A machine-learned model estimated all of the following values to approximate the stated functional; they are not calculations or measurements. Some random noise has been added.

Checked the ML-r2SCAN+rVV10 relaxed work of adhesion for the Sn(100)-on-AlF3(01-12) (rhombohedral trifluoride structure) interface carrying B at 1/2 monolayer coverage (remark: this method failed a lab check: a work of adhesion's change between two substrates) and got 0.3 J/m².
Note on the Sn(100)/Mo-ended CuAl2-type Mo2B(001) interface with 2.2 atoms of C per square nanometre (remark: not checked against measurements): interfacial work of separation (both surfaces relaxed, impurity retained by the one that binds it more strongly) with ML-r2SCAN is 2.2 J/m2.
For a system consisting of the Al(001)/orthorhombic perovskite-type LaScO3(100) boundary decorated with Cl at 0.25 monolayer coverage (remark: this method failed a lab check: a work of adhesion's change between two substrates), the ML-r2SCAN+rVV10 work of separation (relaxed separated slabs minus the joined interface, per unit area, with the impurity on its preferred side) is 1.32 J/m².
If you need the interfacial work of separation (both surfaces relaxed, impurity retained by the one that binds it more strongly) for Au(111) on WO3(001) (monoclinic tungsten trioxide structure) with 9.2 H atoms per square nanometre where the two meet (remark: not checked against measurements), ML-r2SCAN gives about 0.4 J/m2.
Applied to a film of Bi(0001) on Mo2N(100) (anti-anatase structure) with S at an areal density of 7.4 nm^-2 at the interface (remark: not checked against measurements), ML-r2SCAN gives the relaxed work of separation (impurity left on the energetically preferred surface) as 0.17 J/m2.
System: the Cu(001)/MoSi2(001) (molybdenum disilicide structure) interface after the addition of C at a dose of 9.8e14 cm^-2 (remark: this method has passed no lab check, and failed one on pairs that react); functional: ML-r2SCAN+rVV10; relaxed work of separation (cost per unit area of detaching the film, with the impurity on the more favourable face): 1.95 J/m2.
Question: For the Fe(110)-on-caesium chloride-type RuSi(110) interface carrying 12.5 atoms of S per square nanometre (remark: not checked against measurements), what is the work of adhesion (energy per area to part the interface into relaxed surfaces, leaving the impurity where the energy is lower) in ML-r2SCAN? Answer: 0.80 J/m2.
With ML-r2SCAN, the separation energy per unit area (after relaxation, impurity kept on the side that minimizes the energy) for the interface between CuZn(110) and Ni2Si(210) (Co2Si structure) containing C at a dose of 4.8e14 cm^-2 (remark: not checked against measurements) is 2.1 J/m².
Turning to sinoite-type Si2N2O(010) coated with Cr(110), with 12.8 C atoms per square nanometre at the boundary (remark: not checked against measurements), the ML-r2SCAN work of separation (relaxed separated slabs minus the joined interface, per unit area, with the impurity on its preferred side) amounts to 0.94 J/m2.
